Surrogate-model predictions

wurtzite ZnO (P6_3mc), zirconium–phosphorus defect pair (Zr_Zn–P_O)
functional: surrogate HSE06
binding energy (positive if they attract) (P_O(0) + Zr_Zn(+2) → P_O–Zr_Zn(+2)): 0.21 eV

w-AlN, vacancy–indium defect pair (V_Al–In_Al)
functional: estimated HSE06
binding energy (positive if they attract) (Fermi level at the conduction band's bottom): 0.15 eV

C (Fd-3m), P on C's site next to interstitial Be
functional: estimated HSE06
binding energy (positive if they attract) (between neutral defects): 0.84 eV

InGaZnO4 (P2/m), strontium–silicon defect pair (Sr_In–Si_Ga), alloy with ordered site occupancy
functional: surrogate HSE06
binding energy (positive if they attract) (Si_Ga(+1) + Sr_In(-1) → Si_Ga–Sr_In(0)): 0.45 eV

4H-SiC, arsenic interstitial migration, q = +1
functional: estimated r2SCAN
migration barrier: 2.28 eV

MgO (Fm-3m), Sn migration by the interstitial mechanism, rock-salt, charge 0
functional: ML-estimated r2SCAN
migration barrier: 0.63 eV

CuAu-type InGaAs2, fluorine–phosphorus defect pair (F_i–P_As), alloy with ordered site occupancy
functional: ML-estimated HSE06
binding energy (positive if they attract) (Fermi level at the conduction band's bottom): 0.12 eV

WSe2 (P63/mmc), B migration by the interstitial mechanism, bulk 2H, charge +1
functional: ML-predicted r2SCAN
migration barrier: 1.04 eV

cubic GaAs, nickel–calcium defect pair (Ni_i–Ca_Ga)
functional: surrogate HSE06
binding energy (positive if they attract) (between neutral defects): 0.77 eV

θ-Al2O3, arsenic interstitial migration, q = +3
functional: surrogate HSE06
migration barrier: 1.25 eV

wurtzite GaN (P6_3mc), manganese–aluminum defect pair (Mn_i–Al_Ga)
functional: ML-estimated HSE06
remark: shallow levels aren't counted
transition level above valence band (+3/+2): 0.61 eV

zinc-blende CdTe, silicon–vacancy pair moving on the cadmium sublattice, q = -2
functional: ML-r2SCAN
migration barrier: 1.66 eV